Source of all values: a machine-learned model estimating the named method's output, not calculations or measurements. Some random noise has been added.

Question: For the Ti2Pd3/Si(001) interface with an interstitial Fe atom (remark: an idealized interface), what is the bulk-to-interface segregation energy in ML-predicted r2SCAN? Answer: about -2.2 eV.
If you need the interstitial binding energy (relative to the existing neutral cluster and a distant neutral interstitial, positive if bound) for the complex formed when interstitial Mo joins the vacancy-centred C3V cluster in Ge (Fd-3m), ML-predicted HSE06 gives about 4.4 eV.
The ML-predicted HSE06 prediction for the pair stabilization energy (energy saved by combining two neutral defects into a neutral complex) of the first-neighbour pair formed by the In-on-Ge substitution and a substitutional Ta atom in Ge (Fd-3m) is 0.5 eV.
For interstitial Cr attached to the vacancy-centred B3V cluster in Ge (Fd-3m) (remark: all defects neutral), we find the ML-predicted HSE06 binding energy of the added interstitial to be 3.9 eV.
For the Sb monovacancy next to W at an interstitial site in GaSb, we find the ML-predicted HSE06 pair binding energy (neutral charge states, negative if unbound) to be 1.7 eV.
If you need the relaxed work of separation for Sn(100) on anti-anatase-type Mo2N(101) with 1.0e15 atoms/cm² of H trapped beneath the film (remark: this method has passed no lab check, and failed one on pairs that react), ML-predicted r2SCAN+rVV10 gives 1.20 J/m2.
The ML-predicted HSE06 data give the total cluster binding energy for a single Be2MgV defect in germanium (remark: all defects neutral) as 2.9 eV.
We consider Al at a site normally held by Si immediately neighbouring the Y-on-Si substitution in SiGe, for which the ML-predicted HSE06 pair binding strength (energy by which the neutral pair lies below its separate neutral constituents) is 0.41 eV.
According to ML-predicted HSE06, the neutral binding energy (referenced to the two isolated neutral defects, positive if pairing is favoured) for a single As atom replacing O immediately neighbouring an empty O lattice site in GeO2 (P3121) equals 1.90 eV.
Method: ML-predicted HSE06; property: pairing energy (isolated neutral defects minus neutral pair, positive if bound); structure: interstitial S next to the Nb-on-Ge substitution in germanium; value: 1.5 eV.
The ML-predicted r2SCAN data give the impurity-modified work of separation for a layer of Au(001) on a substrate of Al-ended 211 MAX-type Nb2AlC(0001) with 1.3e15 H atoms per square centimetre sandwiched between them (remark: not checked against measurements) as 0.87 J/m2.
Next is the TiAl(101)/rhombohedral trifluoride-type AlF3(01-12) stack with C at 2/3 monolayer coverage between the layers (remark: this method failed a lab check: a work of adhesion's change between two substrates), where ML-predicted r2SCAN+rVV10 puts the relaxed work of adhesion at 0.8 J/m2.
Question: For the Ag(001)/cubic perovskite-type SrMoO3(110) interface after the addition of a sheet density of 2.3e14 B atoms per cm² (remark: this method has passed no lab check, and failed one on pairs that react), what is the interfacial work of separation (both surfaces relaxed, impurity retained by the one that binds it more strongly) in ML-predicted r2SCAN+rVV10? Answer: 1.3 J/m².
ML-predicted r2SCAN puts the work of separation (relaxed separated slabs minus the joined interface, per unit area, with the impurity on its preferred side) for Sn(100) on Ta-ended aluminium diboride-type TaB2(0001) with an amount of Ti equivalent to 0.60 ML trapped beneath the film (remark: not checked against measurements) at about 2.9 J/m².
Within the ML-predicted r2SCAN approximation, the dopant segregation energy (best interface site relative to the semiconductor interior, negative if the interface is preferred) for substitutional Te on the Si site at the interface of Si(001) with an overlayer of V2C (remark: an idealized interface) takes the value -2.3 eV.
The entry for Cu(111) on YB6(111) (calcium hexaboride structure) with 8.1e14 atoms/cm² of B between them (remark: not checked against measurements) records the ML-predicted r2SCAN work of adhesion (energy per area to part the interface into relaxed surfaces, leaving the impurity where the energy is lower) as 2.11 J/m2.
For the defect in germanium made by adding an extra Cr atom between lattice sites to a vacant site bordered by four B in substitutional positions (remark: all defects neutral), the interstitial trapping energy at the ML-predicted HSE06 level of theory is about 3.7 eV.
Evaluating the segregation energy (best interface site versus semiconductor bulk, negative values favour pile-up) for a single C interstitial at the buried interface of ZrGe (FeB type)-covered Si(001) (remark: an idealized interface) with ML-predicted r2SCAN gives -3.22 eV.
